Estimates, from a fitted model

# ML-estimated formation enthalpy [eV/atom]
AlGeMo (Cmcm) = -0.30
InSb2 = -0.09
Cs2KErF6 = -3.6
CSr (Cmcm) = -0.16
FeTe3Cl8 = -0.71
Na4MnO3 (Cc) = -1.7
TiNi2Ge = -0.57
TiRe2As = -0.39
KMgGaF6 = -3.3
Zn3Ce = -0.36
TiCd2Sb2H10Cl2O11 = -1.3
LuSiRu4 = -0.36
Cs2MgO2 = -2.0
MgSn = -0.20
LiHI2 = -0.73
BaCeSe3 = -2.1
ZrC12 = 0.05
Tm9Ta5O5 = -1.6
Sb3.08N0.92 = 0.16
CaSeO3 = -2.1
NaH4NO4 (Pnma) = -0.8
La2W4O15 = -2.6
TeI2 = -0.09
NaH2ICl2 = -1.0